Surrogate-model predictions

crystal; theory; remark; work of separation [J/m²]
WN(0001) (P-6m2)/Y3TaO7(110) (C222_1); estimated r²SCAN+rVV10; this method failed a lab check: work of separation; 2.55
ScSb(100) (Fm-3m)/TiC(100) (Fm-3m); estimated r²SCAN+rVV10; -; 1.1
P63/mmc Ho(10-10) on I4/mmm TiAl3(001); estimated r²SCAN+rVV10; -; 2.95
ZrSiSe(001) (P4/nmm)/AlSb(110) (F-43m); estimated r²SCAN+rVV10; this method failed a lab check: work of separation; 0.2
P63/mmc Nb4AlC3(0001) on Fd-3m HfMo2(110); estimated r²SCAN+rVV10; -; 4.47
Pm-3m YZn(111) on P63/mmc Na3As(0001); estimated r²SCAN+rVV10; this method failed a lab check: work of separation; 1.54
Ni3B(011) (Pnma)/Hf5Te4(110) (I4/m); estimated r²SCAN+rVV10; -; 2.47
Sb(0001)/Ga2O3(11−20) (corundum type) interface; estimated r²SCAN+rVV10; this method failed a lab check: a work of adhesion's change between two substrates; 0.45
CuZn(110)/zircon-type YVO4(110) interface; estimated r²SCAN+rVV10; this method failed a lab check: a work of adhesion's change between two substrates; 0.57
WN(10-10) (P-6m2)/Cr(100) (Im-3m); estimated r²SCAN+rVV10; -; 3.78
Ni3Sn4(100) (C2/m)/YRh2(100) (Fd-3m); estimated r²SCAN+rVV10; -; 3.51
Ca(001)/Sr-terminated orthorhombic perovskite-type SrSnO3(010) interface; estimated r²SCAN+rVV10; this method failed a lab check: a work of adhesion's change between two substrates; 1.05
Fd-3m LaNi2(111) on P63/mcm Hf5Si3(0001); estimated r²SCAN+rVV10; -; 3.27
Re(0001)/BaO-terminated cubic perovskite-type BaSnO3(001) interface; estimated r²SCAN+rVV10; this method failed a lab check: a work of adhesion's change between two substrates; 0.93
Bi4Se3(0001) (R-3m)/NdCd(110) (Pm-3m); estimated r²SCAN+rVV10; -; 1.72
MoP(10-11) (P-6m2)/Ti5Al2C3(0001) (R-3m); estimated r²SCAN+rVV10; -; 4.54